A fitted model's guesses.

## Cs₂Ag₂TiTe₄ (C222)
ML-r²SCAN and r²SCAN+rVV10 results
wavenumber of the highest-lying longitudinal polar phonon: 292 cm⁻¹

## Ca₉CoPdN₇ (C2/m)
ML-r²SCAN and HSE06 results
wavenumber of the highest-lying longitudinal polar phonon: 729 cm⁻¹

## In₇SnO₁₂ (R3̄)
ML-DFT-r2SCAN results
interband contribution to ε2 at 5 eV: 1.4

## La₁₁In₃Ni₃Au₂ (Cm)
ML-DFT-r2SCAN results
minimum unscreened plasma frequency: 1.4 eV

## Au2GeSi (Cmcm)
ML-DFT-r2SCAN results
interband contribution to ε2 at 1.25 eV: 33

## Rh₄PtS₅ (P4/mmm)
ML-DFT-r2SCAN results
DFT+SOC formation energy: -0.5 eV atom⁻¹

## Sr6Ca6Cd2Fe3N8 (P21/m)
ML-DFT-r2SCAN results
B: 51 GPa

## Ra₂MnCd₂O₅ (P3m1)
ML-r²SCAN+U results
phonon band centre: 222 cm⁻¹

## Ca₃AlZn₃Co₅As₃ (Immm)
ML-DFT-r2SCAN results
ħω of the lowest plasmon: 15 eV

## ZrInIrTe (I4̄m2)
ML-DFT-r2SCAN results
reflectance at a wavelength of 633 nm: 48 %

## Ba₂SnO₄ (I4/mmm), H interstitial defect, under the most favorable growth conditions for the defect
ML-r²SCAN with HSE06 band edges results
remark: further charges may be stable
formation energy at the VBM for charge state -1: 5.3 eV

## Sr4Ge2Ru5 (P2/m)
ML-DFT-r2SCAN results
ħω of the lowest plasmon: 12 eV

## Ag₂MgSiTe₂Se₂ (C2)
ML-DD-r²SCANH with spin-orbit coupling results
excess of the smallest direct bandgap over the fundamental bandgap at the DD-r2SCANH level: 0.00 eV

## Fe₃Co₂Pt₄ (C2/m)
ML-DFT-r2SCAN results
N(EF) with SOC: 0.55 per eV per atom

## Sc₂Rh₃Co₂ (Pmn2₁)
ML-DFT-r2SCAN results
reflectance at a wavelength of 650 nm: 61 %

## VPd₂O₆ (Pnnm)
ML-DFT-r2SCAN results
abs((N_↑ − N_↓)/(N_↑ + N_↓)) at EF: 17 %